Estimated by a model fitted to DFT

crystal & system & method & migration barrier [eV] \\
\hline
rutile tin dioxide & migration of the Sb interstitial, q=+1 & ML-DFT (r2SCAN) & 0.84 \\
iridium & vacancy-mediated Zn diffusion on the Ir sublattice & ML-DFT (r2SCAN) & 2.33 \\
platinum & vacancy-mediated Co diffusion on the Pt sublattice & ML-predicted DFT (r2SCAN) & 1.34 \\
rutile titanium dioxide & migration of the Ge interstitial, q=+2 & estimated DFT (r2SCAN) & 0.72 \\
tetragonal zirconia & migration of the W interstitial, q=+2 & estimated hybrid DFT (HSE06) & 2.59 \\
magnesium oxide & migration of the N interstitial, q=+3 & ML-hybrid DFT (HSE06) & 1.37 \\
monoclinic hafnium oxide & migration of the Co interstitial, q=+3 & surrogate DFT (r2SCAN) & 3.49 \\
bixbyite indium oxide & migration of the Pd interstitial, q=0 & ML-predicted hybrid DFT (HSE06) & 0.81 \\